ML estimates for materials that may not exist (not first-principles results):

[ML-DFT (r2SCAN)] largely disordered Tl/a-HfO2, interfacial oxygen 2 nm⁻² (remark: a learned potential made the glass; this method failed a lab check): effective work function = 4.7 eV
[ML-DFT (r2SCAN)] largely disordered PbAu/a-HfSiO4, interfacial oxygen 7 nm⁻² (remark: a learned potential made the glass; this method failed a lab check): effective work function = 5.3 eV
[ML-DFT (r2SCAN)] Sc3Pt/a-Al2O3 (remark: a learned potential made the glass; this method failed a lab check): effective work function = 3.4 eV
[ML-DFT (r2SCAN)] largely disordered CdZr/a-HfSiO4 (remark: a learned potential made the glass; this method failed a lab check): effective work function = 3.9 eV
[ML-DFT (r2SCAN)] Lu3Hf/a-ZrO2 (remark: a learned potential made the glass; this method failed a lab check): effective work function = 3.6 eV
[ML-DFT (r2SCAN)] Sb3Be/a-Al2O3 (remark: a learned potential made the glass; this method failed a lab check): effective work function = 4.1 eV
[ML-DFT (r2SCAN)] crystalline BaHf/a-ZrO2, interfacial oxygen 4.5 nm⁻² (remark: a learned potential made the glass; this method failed a lab check): effective work function = 3.4 eV
[ML-DFT (r2SCAN)] IrTc on amorphous Al2O3 with 7 O/nm² between them (remark: a learned potential made the glass; this method failed a lab check): effective work function = 6.0 eV
[ML-DFT (r2SCAN)] AgAu/a-ZrO2 (remark: a learned potential made the glass; this method failed a lab check): effective work function = 4.4 eV
[ML-DFT (r2SCAN)] Ru3Os/a-HfO2, interfacial oxygen 4.5 nm⁻² (remark: a learned potential made the glass; this method failed a lab check): effective work function = 5.0 eV
[ML-DFT (r2SCAN)] HfW on amorphous HfO2 (remark: a learned potential made the glass; this method failed a lab check): effective work function = 3.5 eV
[ML-DFT (r2SCAN)] Co3Pb/a-ZrO2, interfacial oxygen 7 nm⁻² (remark: a learned potential made the glass; this method failed a lab check): effective work function = 4.9 eV
[ML-DFT (r2SCAN)] crystalline Nb3Re on amorphous ZrO2 (remark: a learned potential made the glass; this method failed a lab check): effective work function = 3.8 eV
[ML-DFT (r2SCAN)] Ag3Ta/a-SiO2 (remark: a learned potential made the glass; this method failed a lab check): effective work function = 3.9 eV
[ML-DFT (r2SCAN)] crystalline MoTiN2 on amorphous HfO2 (remark: a learned potential made the glass; this method failed a lab check): effective work function = 3.8 eV
[ML-DFT (r2SCAN)] Mg3Nb on amorphous ZrO2 (remark: a learned potential made the glass; this method failed a lab check): effective work function = 3.5 eV